Machine-learning estimates, not calculations

alpha-Al2O3, vacancy–vacancy defect pair (V(Al)–V(Al)) / ML-HSE06 hybrid DFT / E_bind for (V(Al)-V(Al))[+1] from V(Al)[0] + V(Al)[+1] (isolated defects minus complex) 1.28 eV
ZrSiO4 [#141], Al–Na defect pair (Al(Si)–Na(i)) / ML-predicted HSE06 hybrid DFT / E_bind for (Al(Si)-Na(i))[+1] from Al(Si)[0] + Na(i)[+1] (isolated defects minus complex) 0.3 eV
monoclinic Ga2O3, Li–Nb defect pair (Li(Ga)–Nb(Ga)) / ML-predicted HSE06 hybrid DFT / E_bind for (Li(Ga)-Nb(Ga))[+2] from Li(Ga)[0] + Nb(Ga)[+2] (isolated defects minus complex) 0.64 eV
AlN, C–K defect pair (C(N)–K(i)) / estimated HSE06 hybrid DFT / E_bind for (C(N)-K(i))[+1] from C(N)[0] + K(i)[+1] (isolated defects minus complex) 0.47 eV
zinc-blende GaAs [F-43m], Mg on Ga's site next to interstitial Fe / ML-HSE06 hybrid DFT / E_bind for (Mg(Ga)-Fe(i))[0] from Mg(Ga)[-1] + Fe(i)[+1] (isolated defects minus complex) 0.5 eV
C [#227], O–Se defect pair (O(C)–Se(C)) / surrogate HSE06 hybrid DFT / E_bind for (O(C)-Se(C))[0] from O(C)[0] + Se(C)[0] (isolated defects minus complex) 5.32 eV
4H-SiC, Cl–O defect pair (Cl(C)–O(C)) / estimated HSE06 hybrid DFT / E_bind for (Cl(C)-O(C))[0] from Cl(C)[0] + O(C)[0] (isolated defects minus complex) 1.25 eV
beta-Si3N4 [#176], vacancy–K defect pair (V(Si)–K(i)) / surrogate HSE06 hybrid DFT / E_bind for (V(Si)-K(i))[-2] from V(Si)[-3] + K(i)[+1] (isolated defects minus complex) 3.99 eV
InP, P–Y defect pair (P(In)–Y(In)) / ML-predicted HSE06 hybrid DFT / E_bind for neutral pair from neutral constituents (isolated defects minus complex) 0.25 eV
baddeleyite-type HfO2, Ti–Mn defect pair (Ti(Hf)–Mn(i)) / ML-estimated HSE06 hybrid DFT / E_bind for (Ti(Hf)-Mn(i))[-2] from Ti(Hf)[-1] + Mn(i)[-1] (isolated defects minus complex) 0.25 eV
diamond cubic Si [Fd-3m], As on Si's site next to interstitial Na / ML-predicted HSE06 hybrid DFT / E_bind for neutral pair from neutral constituents (isolated defects minus complex) 0.09 eV
h-BN [#194], Sc–Si defect pair (Sc(B)–Si(B)) / estimated HSE06 hybrid DFT / E_bind for (Sc(B)-Si(B))[-1] from Sc(B)[0] + Si(B)[-1] (isolated defects minus complex) 1.1 eV
ordered Hf0.5Zr0.5O2 [#7], Cu–Sr defect pair (Cu(Zr)–Sr(Hf)), ordered alloy phase / surrogate HSE06 hybrid DFT / E_bind for (Cu(Zr)-Sr(Hf))[-1] from Cu(Zr)[-1] + Sr(Hf)[0] (isolated defects minus complex) 1.44 eV
anatase TiO2 [#141], C–vacancy defect pair (C(Ti)–V(Ti)) / ML-estimated HSE06 hybrid DFT / E_bind for (C(Ti)-V(Ti))[0] from C(Ti)[0] + V(Ti)[0] (isolated defects minus complex) 0.88 eV
rutile SnO2 [P42/mnm], W on Sn's site next to a vacancy of Sn / ML-HSE06 hybrid DFT / E_bind for (W(Sn)-V(Sn))[-2] from W(Sn)[+1] + V(Sn)[-3] (isolated defects minus complex) 4.03 eV
MgO [Fm-3m], Al on Mg's site next to interstitial Cl / ML-estimated HSE06 hybrid DFT / E_bind for (Al(Mg)-Cl(i))[+2] from Al(Mg)[+1] + Cl(i)[+1] (isolated defects minus complex) -0.23 eV
zinc-blende BAs, Ga–Si defect pair (Ga(B)–Si(B)) / ML-HSE06 hybrid DFT / E_bind for (Ga(B)-Si(B))[+1] from Ga(B)[0] + Si(B)[+1] (isolated defects minus complex) -0.04 eV
bixbyite In2O3 [Ia-3], Ba on In's site next to W on In's site / estimated HSE06 hybrid DFT / E_bind for n-type limit, E_F = E_c (isolated defects minus complex) 1.31 eV
GaN, Sc–Te defect pair (Sc(Ga)–Te(N)) / surrogate HSE06 hybrid DFT / E_bind for p-type limit, E_F = E_v (isolated defects minus complex) 0.23 eV
Si2N2O [#36], Ca–Zn defect pair (Ca(Si)–Zn(Si)) / estimated HSE06 hybrid DFT / E_bind for neutral pair from neutral constituents (isolated defects minus complex) 1.57 eV
cuprite Cu2O, F–K defect pair (F(O)–K(i)) / ML-estimated HSE06 hybrid DFT / E_bind for E_F = E_v + E_g/2 (isolated defects minus complex) 0.88 eV
InGaZnO4 [P2/m], Ag on Zn's site next to Al on Zn's site, an ordered alloy / ML-estimated HSE06 hybrid DFT / E_bind for n-type limit, E_F = E_c (isolated defects minus complex) 0.46 eV
ZnO, Ca–F defect pair (Ca(Zn)–F(i)) / estimated HSE06 hybrid DFT / E_bind for neutral pair from neutral constituents (isolated defects minus complex) 0.59 eV
Ge, C–N defect pair (C(Ge)–N(i)) / ML-predicted HSE06 hybrid DFT / E_bind for E_F = E_v + E_g/2 (isolated defects minus complex) 0.98 eV
2H-MoS2 [P63/mmc], Se on S's site next to Sn on Mo's site / ML-estimated HSE06 hybrid DFT / E_bind for neutral pair from neutral constituents (isolated defects minus complex) -0.07 eV
antiferrodistortive TiSrO3, Hf–La defect pair (Hf(Sr)–La(Ti)) / ML-estimated HSE06 hybrid DFT / E_bind for (Hf(Sr)-La(Ti))[+3] from Hf(Sr)[+2] + La(Ti)[+1] (isolated defects minus complex) 0.28 eV